Estimates, from a fitted model

ML-estimated Hill shear modulus [gigapascals]
Ba2Sr3In2C2N8: 29.3
AgNi2B2: 79
Ni4O(SeO3)3: 58
Ba0.42Ni4Sb10.87Sn1.13: 42.5
InAu: 20.8
Pd2Dy2Sn3: 39.0
Ca0.8Lu0.2: 9.7
MgHf3Cu2: 43.7
Ba7In4FeSi2O18: 41.4
Y0.96Ca0.04CrO3: 107
K3FeF6: 17.3
TiNbCr: 52
Hf0.75P0.25: 71
Zr2N2O (space group Cmc2_1): 94
Ca3Dy10Al6S4O23: 75
BaFe1.48Co0.52As2: 42.2
Zr2Sc2O7 (space group Fd-3m): 98
Sr5Sb4: 19.8
TeNi2: 36.5
Ti3MnFeSi2C2: 105
Ti3Al0.99Ir0.11C1.8: 126
Rh7C3: 86
YF2 (space group Fm-3m): 38.5